Surrogate-model predictions

{"compound": "hexagonal MoC (11-20) on rhombohedral NaNO3 (0001)", "method": "ML-predicted r2SCAN+rVV10", "remark": "this method failed a lab check: work of separation", "work of separation [J m⁻²]": 1.94}
{"compound": "413 MAX phase AlTi4N3 (0001) on orthorhombic GdAlO3 (001)", "method": "ML-predicted r2SCAN+rVV10", "remark": "this method failed a lab check: work of separation", "work of separation [J m⁻²]": 2.37}
{"compound": "monoclinic TiO (201) on tetragonal Sr2Nb5O9 (001)", "method": "ML-predicted r2SCAN+rVV10", "work of separation [J m⁻²]": 1.89}
{"compound": "cubic KCl (100) on orthorhombic Ba2ZnSb2 (010)", "method": "ML-predicted r2SCAN+rVV10", "work of separation [J m⁻²]": 0.31}
{"compound": "orthorhombic Pt2Ge3 (100) on NaCl-type LaBi (100)", "method": "ML-predicted r2SCAN+rVV10", "work of separation [J m⁻²]": 1.6}
{"compound": "orthorhombic Sb2Se3 (100) on orthorhombic LiC (101)", "method": "ML-predicted r2SCAN+rVV10", "work of separation [J m⁻²]": 0.24}
{"compound": "tetragonal CuAu (101) on cubic HfW2 (111)", "method": "ML-predicted r2SCAN+rVV10", "work of separation [J m⁻²]": 4.02}
{"compound": "tetragonal PdHg (110) on cubic CuI (111)A", "method": "ML-predicted r2SCAN+rVV10", "remark": "this method failed a lab check: work of separation", "work of separation [J m⁻²]": 0.71}